Surrogate-model predictions for possibly hypothetical materials (not calculations):

ML-r2SCAN shifted to the HSE06 gap run on rhombohedral ZnH11C12N9 (R-3c, rhombohedral) finished: optical anisotropy Δn (589 nm) = 0.237